# Estimates from a network trained on simulations

[ML-r2SCANh] InTaO4 [#13] (remark: without LO-TO splitting): ω_max(Γ) = 836 cm-1
[ML-DFT (r2SCAN)] K4Na2GaBP4 [P1] (remark: without LO-TO splitting): ω_max(Γ) = 871 cm-1
[ML-DFT (r2SCAN)] ScEu2(CN2)Br3 [Fd-3m] (remark: without LO-TO splitting): ω_max(Γ) = 2066 cm-1
[ML-r2SCAN+U] Sr3MnSb2O6 [#164] (remark: without LO-TO splitting): ω_max(Γ) = 647 cm-1
[ML-r2SCANh] ordered BaSiSb1.5As0.5 [#5] (remark: without LO-TO splitting): ω_max(Γ) = 400 cm-1
[ML-DFT (r2SCAN)] LiScMo2O8 [P-3m1] (remark: without LO-TO splitting): ω_max(Γ) = 989 cm-1
[ML-r2SCANh] C13H9ClOS [P21] (remark: without LO-TO splitting): ω_max(Γ) = 3053 cm-1
[ML-DFT (r2SCAN)] Cs2PtH6 [#225] (remark: without LO-TO splitting): ω_max(Γ) = 2126 cm-1
[ML-DFT (r2SCAN)] Co21Ga2B6 [#225] (remark: without LO-TO splitting): ω_max(Γ) = 575 cm-1
[ML-r2SCAN+U] RuTlAlF6 [#149] (remark: without LO-TO splitting): ω_max(Γ) = 606 cm-1
[ML-r2SCAN+U+rVV10] Al3CuTeCl14 [#161] (remark: without LO-TO splitting): ω_max(Γ) = 524 cm-1
[ML-r2SCAN+U] Na3Rb3Fe3(PO4)4 [#199] (remark: without LO-TO splitting): ω_max(Γ) = 1124 cm-1
[ML-r2SCAN+rVV10] Pd2CrPt6 [#2] (remark: without LO-TO splitting): ω_max(Γ) = 224 cm-1
[ML-DFT (r2SCAN)] Mg2CuO2F [#166] (remark: without LO-TO splitting): ω_max(Γ) = 682 cm-1
[ML-DFT (r2SCAN)] Ag8TeIr3O12 [#1] (remark: without LO-TO splitting): ω_max(Γ) = 693 cm-1
[ML-r2SCAN+rVV10] Na2GeAs2 [#72] (remark: without LO-TO splitting): ω_max(Γ) = 286 cm-1
[ML-hybrid DFT (HSE06)] BaLaNb2S3N3 [#1] (remark: without LO-TO splitting): ω_max(Γ) = 891 cm-1
[ML-DFT (r2SCAN)] Ag2Al2TeO3 [#5] (remark: without LO-TO splitting): ω_max(Γ) = 768 cm-1
[ML-r2SCAN+rVV10] Si10H24BrN2NaO5 [#5] (remark: without LO-TO splitting): ω_max(Γ) = 2732 cm-1
[ML-DFT (r2SCAN)] Ca6MgZn2Se9 [#160] (remark: without LO-TO splitting): ω_max(Γ) = 279 cm-1
[ML-r2SCAN+rVV10] GaIrSe3 [#148] (remark: without LO-TO splitting): ω_max(Γ) = 263 cm-1
[ML-r2SCAN+rVV10] C21H14N2O [#4] (remark: without LO-TO splitting): ω_max(Γ) = 3232 cm-1
[ML-r2SCAN+U] BaYO(BO3) [#152] (remark: without LO-TO splitting): ω_max(Γ) = 1247 cm-1
[ML-r2SCAN+U] FeMoSbO6 [#102] (remark: without LO-TO splitting): ω_max(Γ) = 800 cm-1
[ML-r2SCAN+rVV10] Mg5Al6S10 [#87] (remark: without LO-TO splitting): ω_max(Γ) = 478 cm-1
[ML-DFT (r2SCAN)] NaAl6AgO10 [#160] (remark: without LO-TO splitting): ω_max(Γ) = 880 cm-1
[ML-r2SCAN+U] Ca3Fe15Ni6O25 [#11] (remark: without LO-TO splitting): ω_max(Γ) = 627 cm-1
[ML-hybrid DFT (HSE06)] Pr3As2O9 [#2] (remark: without LO-TO splitting): ω_max(Γ) = 852 cm-1
[ML-DFT (r2SCAN)] CrFeSi [#62] (remark: without LO-TO splitting): ω_max(Γ) = 429 cm-1
[ML-r2SCAN+U] YMgF5 [#15] (remark: without LO-TO splitting): ω_max(Γ) = 579 cm-1
[ML-DFT (r2SCAN)] Mg3Zn43Ni7Au11 [#51] (remark: without LO-TO splitting): ω_max(Γ) = 269 cm-1
[ML-PBEsol+U] BaCu3O4 [#223] (remark: without LO-TO splitting): ω_max(Γ) = 523 cm-1